Read every value below as a machine-learned estimate of what the stated method would give, not as a calculation or measurement. Some random noise has been added.

The solute segregation energy (energy with the dopant at its preferred interface site less that with it in the semiconductor) obtained with ML-DFT (r2SCAN) for a single tin atom replacing Ge at the germanium (110) face beneath a layer of molybdenum (remark: an idealized interface) is about -0.3 eV.
System: the tin (100)/yttrium fluoride (010) boundary decorated with magnesium at a dose of 1.3e15 cm^-2 (remark: not checked against measurements); functional: ML-DFT (r2SCAN); work of separation (relaxed separated slabs minus the joined interface, per unit area, with the impurity on its preferred side): 0.45 J/m².
The value we adopt for the ML-r2SCAN+rVV10 relaxed adhesion energy (work per area to split the interface, minimized over which surface keeps the impurity) of the chromium (110)/rutile-type germanium dioxide (110) junction incorporating chlorine at an areal density of 2.8 nm^-2 (remark: this method failed a lab check: a work of adhesion's change between two substrates) is 0.6 J/m².
What does ML-r2SCAN+rVV10 give for the work of separation (relaxed separated slabs minus the joined interface, per unit area, with the impurity on its preferred side) of the titanium aluminide (101)-on-Al-terminated Ti2AlN (0001) interface carrying 2.8 fluorine atoms per square nanometre (remark: this method has passed no lab check, and failed one on pairs that react)? 2.0 J/m².
For a system consisting of a defect pair of a substitutional vanadium impurity at the La site and a substitutional Sc impurity at the Al site in rhombohedral perovskite LaAlO₃, the ML-hybrid DFT (HSE06) pair binding energy (neutral pair from neutral constituents, > 0 is attractive) is 0.6 eV.
For manganese at the germanium position complexed with an iron interstitial defect (Mn_Ge–Fe_i) in zinc-blende SiGe (F-43m, cubic, ordered alloy phase), the ML-hybrid DFT (HSE06) binding energy (positive if they attract) (between neutral defects) is about 2.38 eV.
Using ML-hybrid DFT (HSE06), we find that the E_bind for neutral defects (positive means attraction) for a C_Ge-Ag_i pair in α-Ge is about -0.26 eV.
For Cr on Be's site next to Ta on Be's site in wurtzite BeO (P63mc), we find the ML-hybrid DFT (HSE06) pair binding energy (neutral pair from neutral constituents, energy cost of separating the pair) to be 1.98 eV.
For an interface between lanthanum and silicon (111) containing interstitial oxygen (remark: an idealized interface), the best-site segregation energy (interface minus semiconductor interior) at the ML-DFT (r2SCAN) level of theory is -2.0 eV.
The ML-hybrid DFT (HSE06) number for the pair binding energy (positive = bound) for neutral pair from neutral constituents of a vacancy of W next to Sb on W's site in 2H-WS2 (P63/mmc) is 0.9 eV.
With exchange and correlation described by ML-hybrid DFT (HSE06), the association energy for neutral defects (positive means attraction) for a complex of a Si vacancy and a Br atom occupying a Ge lattice site (V_Si–Br_Ge) in zinc-blende Si0.5Ge0.5 (ordered mixed crystal) is 2.7 eV.
The ML-DFT (r2SCAN) result for the interfacial segregation energy of a substitutional zinc atom located at the germanium (111)/Pt3Si boundary (remark: an idealized interface) is -0.5 eV.
Modelling aluminum substituting for Si at the interface that silicon (001) forms with Nb2Se (remark: an idealized interface) with ML-DFT (r2SCAN), one finds that the best-site segregation energy (interface minus semiconductor interior) is -2.0 eV.
Note on a pair made of C substituting for In and the Al interstitial in zinc-blende indium monophosphide (F-43m): complex binding energy (neutral defects, energy released on pairing) with ML-hybrid DFT (HSE06) is 2.97 eV.
Going by ML-hybrid DFT (HSE06), the Eb (neutral defects, positive means attraction) for the (Ni_{Mg}–La_{Mg}) defect complex in rock-salt MgO should be about 1.6 eV.
Result for a complex of one vacancy and one P and three Zn on adjoining lattice sites in diamond cubic Si (Fd-3m) (remark: all defects neutral), ML-hybrid DFT (HSE06) level, overall binding energy: about 7.4 eV.
This section concerns the S_i–Sn_Si complex in zinc-blende Si0.5Ge0.5 (atomically ordered alloy), whose E_bind (positive = bound) for neutral pair from neutral constituents in ML-hybrid DFT (HSE06) is 0.36 eV.
For the binding energy Eb for neutral pair from neutral constituents (energy cost of separating the pair) of a complex of an interstitial Cu atom and Cu substituting for B in c-BN, ML-hybrid DFT (HSE06) yields 4.86 eV.
